Machine-learning estimates, not calculations

{"formula": "film of Pd(001) on Si-terminated Ti3SiC2(0001)", "xc": "ML-estimated r²SCAN+rVV10", "remark": "this method has passed no lab check, and failed one on pairs that react", "work of separation [J/m²]": 5.12}
{"formula": "hexagonal Hf3Al3C5(0001) on top of orthorhombic MgGeN2(010)", "xc": "ML-estimated r²SCAN+rVV10", "remark": "this method failed a lab check: work of separation", "work of separation [J/m²]": 2.82}
{"formula": "film of Pb(111) on Li2SiO3(100)", "xc": "ML-estimated r²SCAN+rVV10", "remark": "this method failed a lab check: a work of adhesion's change between two substrates", "work of separation [J/m²]": 0.28}
{"formula": "hexagonal Ti2InN(0001) on top of cubic LaCd(100)", "xc": "ML-estimated r²SCAN+rVV10", "work of separation [J/m²]": 2.81}
{"formula": "Mn5Si3-type Y5Si3(0001) on top of trigonal SrMg2Bi2(0001)", "xc": "ML-estimated r²SCAN+rVV10", "remark": "this method failed a lab check: work of separation", "work of separation [J/m²]": 2.16}
{"formula": "P4/nmm CaHCl(001) on Cmcm La3TaO7(001)", "xc": "ML-estimated r²SCAN+rVV10", "work of separation [J/m²]": 0.4}
{"formula": "C15 ZrW2(110) on top of cubic ScSe(100)", "xc": "ML-estimated r²SCAN+rVV10", "work of separation [J/m²]": 2.48}
{"formula": "F-43m SiGe(110) on R-3 SbI3(01-12)", "xc": "ML-estimated r²SCAN+rVV10", "work of separation [J/m²]": 0.75}
{"formula": "Co(0001) on B-ended MgB2(0001) (aluminium diboride structure)", "xc": "ML-estimated r²SCAN+rVV10", "remark": "this method has passed no lab check, and failed one on pairs that react", "work of separation [J/m²]": 5.24}
{"formula": "P-3m1 PtTe2(0001) on P4/mmm FePt(001)", "xc": "ML-estimated r²SCAN+rVV10", "work of separation [J/m²]": 2.25}
{"formula": "trigonal Ti3O(10-10) on top of hexagonal TaB2(0001)", "xc": "ML-estimated r²SCAN+rVV10", "work of separation [J/m²]": 4.59}
{"formula": "film of Fe(110) on N-terminated tungsten carbide-structured TaN(0001)", "xc": "ML-estimated r²SCAN+rVV10", "remark": "this method has passed no lab check, and failed one on pairs that react", "work of separation [J/m²]": 4.27}
{"formula": "Pm-3m ZrIr3(111) on P42/mnm ZnF2(101)", "xc": "ML-estimated r²SCAN+rVV10", "remark": "this method failed a lab check: work of separation", "work of separation [J/m²]": 1.51}
{"formula": "hexagonal Re(10-11) on top of orthorhombic Ca2SiO4(100)", "xc": "ML-estimated r²SCAN+rVV10", "remark": "this method failed a lab check: work of separation", "work of separation [J/m²]": 1.24}
{"formula": "tetragonal Nb5Te4(110) on top of orthorhombic HfSi2(010)", "xc": "ML-estimated r²SCAN+rVV10", "work of separation [J/m²]": 1.91}
{"formula": "cubic ZrOS(100) on top of tetragonal LaCuOSe(102)", "xc": "ML-estimated r²SCAN+rVV10", "work of separation [J/m²]": 1.37}
{"formula": "tetragonal CsAgO(110) on top of tetragonal Zr3GeO8(101)", "xc": "ML-estimated r²SCAN+rVV10", "work of separation [J/m²]": 1.33}
{"formula": "tetragonal Ta5Si3(101) on top of tetragonal K2HgO2(110)", "xc": "ML-estimated r²SCAN+rVV10", "remark": "this method failed a lab check: work of separation", "work of separation [J/m²]": 2.68}
{"formula": "Pm-3m LaSn3(110) on R-3m KHoS2(10-14)", "xc": "ML-estimated r²SCAN+rVV10", "remark": "this method failed a lab check: work of separation", "work of separation [J/m²]": 0.82}
{"formula": "Ir(111) on Ca-ended CaSnO3(010) (orthorhombic perovskite structure)", "xc": "ML-estimated r²SCAN+rVV10", "remark": "this method failed a lab check: a work of adhesion's change between two substrates", "work of separation [J/m²]": 1.16}
{"formula": "Pm-3m PrMg(100) on Im-3m Fe(110)", "xc": "ML-estimated r²SCAN+rVV10", "work of separation [J/m²]": 3.16}
{"formula": "Im-3m Na(110) on Cmcm ScGe(111)", "xc": "ML-estimated r²SCAN+rVV10", "work of separation [J/m²]": 0.86}
{"formula": "film of Nb(110) on InTaO4(−111)", "xc": "ML-estimated r²SCAN+rVV10", "remark": "this method failed a lab check: a work of adhesion's change between two substrates", "work of separation [J/m²]": 2.59}
{"formula": "Pm-3m LaZn(110) on Fm-3m ScAs(100)", "xc": "ML-estimated r²SCAN+rVV10", "work of separation [J/m²]": 1.49}